Estimated by a model fitted to DFT

cubic BAs, substitutional tungsten on the boron site paired with substitutional zinc on the boron site by surrogate HSE06 => association energy (isolated defects minus complex) for W_B^3+ + Zn_B^1- -> (W_B–Zn_B)^2+ 1.2 eV
alpha-quartz SiO2 [No. 154], pair made of Re at the Si position and Sr at the Si position (Re_Si–Sr_Si) by estimated HSE06 => association energy (isolated defects minus complex) for Re_Si^0 + Sr_Si^2- -> (Re_Si–Sr_Si)^2- 0.48 eV
zinc-blende SiGe [No. 216], pair made of Sb at the Si position and Se at the Si position (Sb_Si–Se_Si), ordered alloy by surrogate HSE06 => association energy (isolated defects minus complex) for EF at midgap -0.07 eV
diamond cubic Si, pair made of a substitutional Bi dopant and an interstitial vanadium atom by ML-HSE06 => association energy (isolated defects minus complex) for Bi_Si^0 + vanadium_i^0 -> (Bi_Si–vanadium_i)^0 0.55 eV
Cu2O [Pn-3m], Si on Cu's site next to Y on Cu's site by ML-HSE06 => association energy (isolated defects minus complex) for EF at the CBM 0.17 eV
rutile GeO2, pair made of Mo at the Ge position and an interstitial K atom (Mo_Ge–K_i) by estimated HSE06 => association energy (isolated defects minus complex) for EF at the VBM -0.57 eV
monoclinic ZrO2 [P21/c], Fe on Zr's site next to interstitial N by ML-estimated HSE06 => association energy (isolated defects minus complex) for neutral defects 2.24 eV
HfZrO4 [No. 7], pair made of Sr at the Hf position and an interstitial F atom (Sr_Hf–F_i), ordered alloy by surrogate HSE06 => association energy (isolated defects minus complex) for Sr_Hf^0 + F_i^1- -> (Sr_Hf–F_i)^1- 1.76 eV
monoclinic Ga2O3, pair made of Mo at the Ga position and an interstitial H atom (Mo_Ga–H_i) by estimated HSE06 => association energy (isolated defects minus complex) for Mo_Ga^0 + H_i^1+ -> (Mo_Ga–H_i)^1+ 0.1 eV
InGaZnO4 [P2/m], Fe on In's site next to Sn on Ga's site, an ordered alloy by ML-predicted HSE06 => association energy (isolated defects minus complex) for EF at the VBM -0.28 eV
polar orthorhombic HfO2 [No. 29], pair made of Sc at the Hf position and Si at the Hf position (Sc_Hf–Si_Hf) by estimated HSE06 => association energy (isolated defects minus complex) for EF at midgap 0.19 eV
3C-SiC [No. 216], pair made of an interstitial Cu atom and an interstitial Mn atom (Cu_i–Mn_i) by ML-predicted HSE06 => association energy (isolated defects minus complex) for EF at midgap 0.26 eV
β-Si3N4 [P63/m], P on Si's site next to interstitial Na by estimated HSE06 => association energy (isolated defects minus complex) for EF at midgap -0.65 eV
hexagonal BN, pair made of Mo at the B position and an interstitial Mn atom (Mo_B–Mn_i) by ML-predicted HSE06 => association energy (isolated defects minus complex) for Mo_B^1+ + Mn_i^1+ -> (Mo_B–Mn_i)^2+ 0.25 eV
wurtzite ZnO [P63mc], Be on Zn's site next to interstitial Cl by estimated HSE06 => association energy (isolated defects minus complex) for neutral defects 0.58 eV
hexagonal La2O3 [P-3m1], Al on La's site next to In on La's site by ML-HSE06 => association energy (isolated defects minus complex) for neutral defects 0.23 eV
zinc-blende CdTe, pair made of La at the Cd position and a Cd-site vacancy (La_Cd–V_Cd) by ML-HSE06 => association energy (isolated defects minus complex) for neutral defects 1.4 eV
zinc-blende GaAs [No. 216], pair made of Cd at the Ga position and Cu at the Ga position (Cd_Ga–Cu_Ga) by surrogate HSE06 => association energy (isolated defects minus complex) for EF at the CBM -0.56 eV
ZrSiO4 [I41/amd], Ge on Zr's site next to a vacancy of Si by ML-predicted HSE06 => association energy (isolated defects minus complex) for EF at the VBM 0.96 eV
diamond-cubic Ge, pair made of a substitutional O dopant and a substitutional Sb dopant (O_Ge–Sb_Ge) by ML-estimated HSE06 => association energy (isolated defects minus complex) for O_Ge^0 + Sb_Ge^1+ -> (O_Ge–Sb_Ge)^1+ 1.02 eV
wurtzite AlN [No. 186], pair made of Mn at the Al position and Zr at the Al position (Mn_Al–Zr_Al) by ML-HSE06 => association energy (isolated defects minus complex) for neutral defects 3.06 eV
rutile (TiO2), pair made of Mo at the Ti position and an interstitial F atom (Mo_Ti–F_i) by estimated HSE06 => association energy (isolated defects minus complex) for Mo_Ti^2+ + F_i^0 -> (Mo_Ti–F_i)^2+ -0.06 eV
α-Al2O3 [R-3c], Br on O's site next to Ga on Al's site by estimated HSE06 => association energy (isolated defects minus complex) for EF at midgap 0.19 eV
zinc-blende InP [No. 216], pair made of Ga at the P position and S at the P position (Ga_P–S_P) by ML-estimated HSE06 => association energy (isolated defects minus complex) for Ga_P^0 + S_P^1+ -> (Ga_P–S_P)^1+ 0.18 eV
bixbyite In2O3 [Ia-3], interstitial C next to interstitial Na by ML-estimated HSE06 => association energy (isolated defects minus complex) for C_i^0 + Na_i^1+ -> (C_i–Na_i)^1+ 0.4 eV
2H-MoS2, pair made of F at the S position and Si at the Mo position (F_S–Si_Mo) by ML-HSE06 => association energy (isolated defects minus complex) for F_S^1+ + Si_Mo^1- -> (F_S–Si_Mo)^0 1.19 eV
zinc-blende AlAs [No. 216], pair made of Be at the Al position and Re at the Al position (Be_Al–Re_Al) by ML-HSE06 => association energy (isolated defects minus complex) for neutral defects 1.42 eV
2H-WSe2, pair made of Ca at the W position and Ge at the W position (Ca_W–Ge_W) by ML-estimated HSE06 => association energy (isolated defects minus complex) for Ca_W^1- + Ge_W^0 -> (Ca_W–Ge_W)^1- 0.57 eV
tetragonal SrTiO3 [No. 140], pair made of B at the Sr position and Sn at the Ti position (B_Sr–Sn_Ti) by ML-estimated HSE06 => association energy (isolated defects minus complex) for neutral defects 0.03 eV
rhombohedral LaAlO3 [R-3c], Mo on La's site next to N on O's site by estimated HSE06 => association energy (isolated defects minus complex) for EF at the VBM -1.01 eV
hexagonal GaN, pair made of P at the N position and Y at the Ga position (P_N–Y_Ga) by ML-estimated HSE06 => association energy (isolated defects minus complex) for P_N^1+ + Y_Ga^0 + 3 h⁺ -> (P_N–Y_Ga)^4+ 0.2 eV
C [Fd-3m], interstitial Cl next to interstitial Ni by estimated HSE06 => association energy (isolated defects minus complex) for Cl_i^1+ + Ni_i^1+ -> (Cl_i–Ni_i)^2+ -0.36 eV